Machine-learning estimates.

Calculations on ZnInGaSeS3 (P1, no. 1) with ML-r2SCAN yield a mean lattice thermal conductivity with one isotope of each element at 300 K by the Boltzmann equation in r2SCAN of 8.5 W/(m K).
Calculations on Hf3Si2/AlN (0001) with ML-r2SCAN yield an interface energy of 2.16 J/m².
With ML-r2SCAN, we obtain for non-crystalline hafnium lanthanum aluminum zirconium oxynitride (La/(Hf+La+Al+Zr) = 0.25, Al/(Hf+La+Al+Zr) = 0.24, Zr/(Hf+La+Al+Zr) = 0.07, N/(N+O) = 0.22) (remark: a learned potential made the glass) a static dielectric constant of 20.2.
Calculations on AgCdAlSe3 (Cc, no. 9) with ML-r2SCANh yield a static permittivity of 8.8.